Surrogate-model predictions

Task: estimate the ML-predicted HSE06 result for the Co_Si-F_C pair in 4H-SiC (remark: shallow levels aren't counted).
Answer: transition level below conduction band (+1/0) 1.45 eV

Task: estimate the estimated HSE06 result for Lu at a Ga site next to Re substituting for In in crystalline InGaZnO4, with Ga and Zn ordered in rows (remark: shallow levels aren't counted).
Answer: ε(+4/+3) measured down from the conduction band edge 1.86 eV

Task: estimate the surrogate HSE06 result for Sc at a site normally held by Ti immediately neighbouring an interstitial Cu atom in rutile TiO2 (remark: shallow levels aren't counted).
Answer: 0/-1 transition level relative to the CBM (downward) 0.2 eV

Task: estimate the ML-estimated HSE06 result for Sc on Al's site next to Si on La's site in rhombohedral perovskite LaAlO3 (remark: shallow levels aren't counted).
Answer: transition level below conduction band (+1/-1) 0.73 eV